All results below come from a machine-learned surrogate that estimates what the named method would give; none is a calculation or measurement. Some random noise has been added.

What does estimated r²SCAN+rVV10 give for the relaxed adhesion energy (work per area to split the interface, minimized over which surface keeps the impurity) of the W(110)/Ti2N(111) interface with boron at 13.5 atoms per nm² (remark: this method has passed no lab check, and failed one on pairs that react)? 3.9 J/m².
The estimated r²SCAN+rVV10 value of the work of adhesion (energy per area to part the interface into relaxed surfaces, leaving the impurity where the energy is lower) for Mg(0001) on Ti-ended Ti2AlN(0001) with aluminum impurities at 1.1e15 cm⁻² where the two meet (remark: this method has passed no lab check, and failed one on pairs that react) is about 1.7 J/m².
Entry for the Ru(0001)-on-Ta2C(01-12) interface carrying carbon at a dose of 6.6e14 cm^-2 (remark: not checked against measurements): estimated r2SCAN work of separation after relaxation = about 3.4 J/m².
The work of separation obtained with estimated r²SCAN+rVV10 for Cu(001) on rock salt-type TaN(001) with carbon impurities at 1.2e15 cm⁻² trapped beneath the film (remark: this method has passed no lab check, and failed one on pairs that react) is 2.25 J/m².
Within estimated r²SCAN+rVV10, the relaxed work of separation (cost per unit area of detaching the film, with the impurity on the more favourable face) for the NiAl(110)/NbN(001) boundary decorated with carbon at 0.60 monolayer coverage (remark: this method has passed no lab check, and failed one on pairs that react) comes to 2.54 J/m².
Estimated r²SCAN+rVV10 work of separation (relaxed, with the impurity staying on whichever surface gives the lower energy) for Cu(111) on Mo2N(001) with 2/3 ML of sulfur trapped beneath the film (remark: this method has passed no lab check, and failed one on pairs that react): 1.44 J/m².
